Properties predicted by machine learning for known or invented materials (not first-principles results)

ML-r2SCAN+rVV10 with HSE06 band edges run on Bi2In4S9(001) (P21/m) on Si2N2O(100) (Cmc21) finished: valence band offset (film relative to the substrate) = 1.11 eV
ML-r2SCAN+rVV10 run on rhombohedral Sb [R-3m], isolated Au solute atom finished: ΔH_sol (elemental solute reference) = 0.64 eV